Machine-learning estimates, not calculations

* YPd3(111)/Sr3V2O8(0001) stack: ML-predicted r2SCAN+rVV10 (remark: this method failed a lab check: work of separation) work of separation 1.61 J/m2